Estimates, from a fitted model

For each compound: ML-estimated direct band gap [electron volts]; ML-estimated thermal conductivity [W m⁻¹ K⁻¹]
ErSnCuSe3 is 1.48 0.80
KSrSmSe3 is 3.18 1.94
Zn9Te3As8 is 1.18 3.11
ZnGa2SSe3 is 2.76 3.04
Ge0.42Pb0.58S is 1.44 0.66
I-43d Sr3Ag2Sn2Se8 is 1.83 0.53
Al4GeC4 is 2.87 11.4
Y3TiS7 is 1.37 1.08
NiC3P3 is 1.97 9.1
CrSe3 is 0.72 2.48
CaSn3F8 is 5.32 1.00
K2AgBiBr1.4I4.6 is 2.20 0.278
In1.7Sc0.3O3 is 3.87 7.0
RbNbZn2O4 is 3.93 1.78
Ge0.8Sn0.2O is 2.74 2.41
silver metaborate is 3.31 2.89
As2Te2S is 0.83 1.03
SnSe0.27S0.73 is 1.16 1.09
RbBi3SBr8 is 2.50 0.342
Sr2SnSe4 is 2.57 0.94
Cs2AgBiBr4.58I1.42 is 2.42 0.305